Surrogate-model predictions

At the estimated HSE06 level, F_i–Mn_i in monoclinic zirconium dioxide in P2_1/c shows a pairing energy (energy released on pairing) for (F_i-Mn_i)^{-} from F_i^{-} + Mn_i^{0} of 0.26 eV.
At the ML-predicted HSE06 level, Zr_Ga–N_i in β-gallium(III) oxide shows a pairing energy (energy released on pairing) for Fermi energy at mid-gap of -0.02 eV.
At the ML-predicted HSE06 level, C_As–N_i in cubic gallium(III) arsenide shows a pairing energy (energy released on pairing) for neutral defects of 1.51 eV.
According to surrogate r2SCAN, Mn migration by the interstitial mechanism in ZnTe in F-43m (zinc-blende, charge +2) has a migration barrier of 0.59 eV.
According to ML-HSE06, Ag_Si–Va_Si in diamond cubic silicon in Fd-3m (remark: shallow levels aren't counted) has an acceptor ionization energy (-/0) of 0.41 eV.
At the estimated r2SCAN level, Sn migration by the vacancy mechanism in MgO in Fm-3m (rock-salt, on Mg's site, paired with a vacancy of Mg, charge -2) shows a migration barrier of 2.38 eV.
At the surrogate HSE06 level, F_N–La_Ga in wurtzite gallium(III) nitride shows a pairing energy (energy released on pairing) for neutral defects of 1.1 eV.
At the ML-HSE06 level, Nb on W's site next to interstitial Ni in 2H-WSe2 in P63/mmc (remark: shallow levels aren't counted) shows an acceptor ionization energy (-/0) of 1.23 eV.
According to surrogate HSE06, Nb_Ge–Sn_Ge in germanium-I has a pairing energy (energy released on pairing) for (Nb_Ge-Sn_Ge)^{+} from Nb_Ge^{+} + Sn_Ge^{0} of 0.14 eV.
According to estimated HSE06, Be_C–Cu_i in carbon in Fd-3m has a pairing energy (energy released on pairing) for (Be_C-Cu_i)^{0} from Be_C^{-} + Cu_i^{+} of 3.17 eV.
At the ML-estimated HSE06 level, N_O–S_O in tetragonal STO in I4/mcm shows a pairing energy (energy released on pairing) for (N_O-S_O)^{+} from N_O^{-} + S_O^{2+} of 0.78 eV.
According to estimated HSE06, Fe_Al–Na_Al in w-aluminum nitride (remark: shallow levels aren't counted) has a (2-/-) charge transition level above the VBM of 1.91 eV.
At the estimated HSE06 level, B on C's site next to interstitial F in 4H-SiC in P63mc (remark: shallow levels aren't counted) shows a (+/2+) charge transition level above the VBM of 0.33 eV.
At the estimated r2SCAN level, the Te–vacancy pair moving on the Ta sublattice in WC-type tantalum mononitride in P-6m2 shows a migration barrier of 3.81 eV.
At the surrogate r2SCAN level, Pd migration by the interstitial mechanism in CaF2 in Fm-3m (fluorite-type, charge +2) shows a migration barrier of 1.98 eV.
At the ML-predicted HSE06 level, Ba_Zr–Ca_Zr in ordered Hf0.5Zr0.5O2 in Pc (ordered alloy) (remark: shallow levels aren't counted) shows a (4-/2-) charge transition level above the VBM of 1.98 eV.
According to surrogate HSE06, Ge on Ce's site next to interstitial Cu in ceria (CeO2) (remark: shallow levels aren't counted) has a (-/+) charge transition level below the CBM of 0.63 eV.
At the ML-predicted HSE06 level, Ge_Al–Ti_Al in theta-aluminum oxide (remark: shallow levels aren't counted) shows a (2-/-) charge transition level above the VBM of 6.25 eV.
At the ML-estimated HSE06 level, Mn_La–Sr_La in hexagonal lanthana (remark: shallow levels aren't counted) shows an acceptor ionization energy (-/0) of 1.74 eV.
According to ML-predicted HSE06, Ca on Be's site next to Ge on Be's site in wurtzite BeO in P63mc has a pairing energy (energy released on pairing) for (Ca_Be-Ge_Be)^{2-} from Ca_Be^{0} + Ge_Be^{2-} of 0.68 eV.
According to estimated HSE06, I_O–Cu_i in hafnon (hafnium orthosilicate) has a pairing energy (energy released on pairing) for neutral defects of 2.4 eV.
According to ML-HSE06, O_P–Ti_Ga in zinc-blende gallium(III) phosphide (remark: shallow levels aren't counted) has an acceptor ionization energy (-/0) of 1.66 eV.
According to ML-HSE06, P_O–Y_Hf in m-hafnia has a pairing energy (energy released on pairing) for (P_O-Y_Hf)^{0} from P_O^{+} + Y_Hf^{-} of 0.46 eV.
According to surrogate HSE06, Cl_S–W_Mo in molybdenite (molybdenum disulphide) in P6_3/mmc has a pairing energy (energy released on pairing) for (Cl_S-W_Mo)^{0} from Cl_S^{0} + W_Mo^{0} of 0.06 eV.